Rough figures, taken from calculations and perturbed at random

crystal & symmetry & system & theory & remark & result \\
\hline
ZnO & P63mc & Na substituting Zn and migrating via a Zn vacancy carrying total charge -3, wurtzite & approximate r2SCAN & The guest and the vacancy have formal charges of one sign, so they may repel, and be kept together only by the definition & migration barrier (within the (0 0 1) plane) 1.24 eV \\
SiGe & - & interstitially diffusing N carrying total charge -1, ordered zinc-blende & approximate HSE06 & - & rate-limiting migration barrier (in all three dimensions) 1.33 eV \\
GaAs & F-43m & Si interstitial in charge state 0, zinc-blende & approximate r2SCAN & - & energy barrier for diffusion (excluding formation) (in all three dimensions) 0.99 eV \\
germanium & - & N_Ge–V_Ge complex in charge state -1 & approximate r2SCAN & At the lowest form or the saddle a carrier is only weakly bound, and spreads over much of the supercell & migration barrier (in all three dimensions) 2.37 eV \\